Properties predicted by machine learning for real and hypothetical materials (not first-principles results).

| crystal | space group | case | functional | remark | result |
|---|---|---|---|---|---|
| rhombohedral YI₃(0001)/cubic SiGe(110) stack | - | - | ML-r2SCAN+rVV10 with HSE06 band edges | - | ΔEv (film relative to the substrate) -1.93 eV |
| Ga | I4/mmm | dilute Mn impurity | ML-r²SCAN | - | solution enthalpy referenced to the pure solute element -0.15 eV |
| Dy2SiCl2 | R-3m | (0001) surface | ML-r2SCAN+rVV10 | 4f levels left out | ionization potential (IP) 4.54 eV |
| AgGaO₂ | R-3m | - | ML-r²SCAN | - | modulus of elasticity in shear 48.4 GPa |
| BN₇V₆ | R-3m | - | ML-r²SCAN | - | predicted band gap Eg 0.00 eV |
| ordered Sr₅Mg₀.₅Cd₀.₅Sc₃P₇ | P-1 | - | ML-r2SCANh | - | predicted band gap Eg 1.79 eV |
| AuGaLaPd₂ | P4/nmm | - | ML-r²SCAN | - | bulk elastic modulus 110 GPa |
| Hf3N4 | I-43d | Co on Hf's site | ML-r2SCAN with HSE06 band edges | further charges may be stable | trap level Et − Ev (0/+1) 0.11 eV |